Surrogate-model predictions

Crystal; Functional; Remark; Result
lutetium(10-10) [P63/mmc] on BaAg2(011) [Imma]; estimated r²SCAN+rVV10; -; work per unit area to separate the interface into two free surfaces 1.6 J/m2
C2/m Ni3Sn4(100) on C2/c LiTa3O8(110); estimated r²SCAN+rVV10; this method failed a lab check: work of separation; work per unit area to separate the interface into two free surfaces 0.8 J/m2
thorium monotelluride (110) [Pm-3m] on HfIr3(100) [Pm-3m]; estimated r²SCAN+rVV10; -; work per unit area to separate the interface into two free surfaces 4.1 J/m2
LuIr2(111) [Fd-3m] on IrGe4(0001) [P3121]; estimated r²SCAN+rVV10; -; work per unit area to separate the interface into two free surfaces 3.4 J/m2
strontium titanate (100) [Pm-3m] on CZTS(001) [I-4]; estimated r²SCAN+rVV10; -; work per unit area to separate the interface into two free surfaces 1.2 J/m2
holmium monotelluride (100) [Fm-3m] on scandium monosulfide (100) [Fm-3m]; estimated r²SCAN+rVV10; -; work per unit area to separate the interface into two free surfaces 0.6 J/m2
aluminum(111) [Fm-3m] on platinum ditelluride (0001) [P-3m1]; estimated r²SCAN+rVV10; -; work per unit area to separate the interface into two free surfaces 0.7 J/m2
cesium chloride (110) [Pm-3m] on Ba2HfS4(001) [I4/mmm]; estimated r²SCAN+rVV10; -; work per unit area to separate the interface into two free surfaces 0.3 J/m2
P6/mmm LaZn5(10-10) on Cmcm V2B3(010); estimated r²SCAN+rVV10; -; work per unit area to separate the interface into two free surfaces 3.8 J/m2
titanium nitride (100) [Fm-3m] on TiPtGe(100) [F-43m]; estimated r²SCAN+rVV10; this method failed a lab check: work of separation; work per unit area to separate the interface into two free surfaces 1.7 J/m2
P63/mmc Ru(0001) on I4/mcm Hf2Ge(112); estimated r²SCAN+rVV10; -; work per unit area to separate the interface into two free surfaces 4.4 J/m2
iridium(111) [Fm-3m] on zinc metagermanate (0001) [R-3]; estimated r²SCAN+rVV10; this method failed a lab check: work of separation; work per unit area to separate the interface into two free surfaces 1.2 J/m2
Pm-3m RbCaF3(100) on F-43m HfPdSn(100); estimated r²SCAN+rVV10; -; work per unit area to separate the interface into two free surfaces 0.9 J/m2
Nb3Al2C(110) [P4132] on ytterbium disilicide (11-20) [P6/mmm]; estimated r²SCAN+rVV10; -; work per unit area to separate the interface into two free surfaces 2.7 J/m2
YPd3(111) [Pm-3m] on Zr3Al3C5(0001) [P63/mmc]; estimated r²SCAN+rVV10; -; work per unit area to separate the interface into two free surfaces 3.2 J/m2
sodium lutetium sulfide (0001) [R-3m] on boron arsenide (111)B [F-43m]; estimated r²SCAN+rVV10; -; work per unit area to separate the interface into two free surfaces 0.5 J/m2
AuSn(0001) [P63/mmc] on rubidium sulfide (111) [Fm-3m]; estimated r²SCAN+rVV10; this method failed a lab check: work of separation; work per unit area to separate the interface into two free surfaces 0.8 J/m2
ScRh3(110) [Pm-3m] on silver(110) [Fm-3m]; estimated r²SCAN+rVV10; -; work per unit area to separate the interface into two free surfaces 3.4 J/m2
neodymium monosulfide (100) [Fm-3m] on tin(101) [I41/amd]; estimated r²SCAN+rVV10; -; work per unit area to separate the interface into two free surfaces 1.1 J/m2
ruthenium(0001) coating on calcium zirconate (001); estimated r²SCAN+rVV10; this method failed a lab check: a work of adhesion's change between two substrates; reversible work per unit area to separate the interface into two free surfaces 1.7 J/m2
Fm-3m Ni(111) on Pmna PdP2O6(010); estimated r²SCAN+rVV10; this method failed a lab check: work of separation; work per unit area to separate the interface into two free surfaces 0.9 J/m2
nickel(100) [Fm-3m] on calcium magnesium nitride (0001) [P-3m1]; estimated r²SCAN+rVV10; this method failed a lab check: work of separation; work per unit area to separate the interface into two free surfaces 1.5 J/m2
HfRu(100) [Pm-3m] on scandium diboride (11-20) [P6/mmm]; estimated r²SCAN+rVV10; -; work per unit area to separate the interface into two free surfaces 4.6 J/m2
strontium disulfide (001) [I4/mcm] on lithium fluoride (100) [Fm-3m]; estimated r²SCAN+rVV10; -; work per unit area to separate the interface into two free surfaces 0.2 J/m2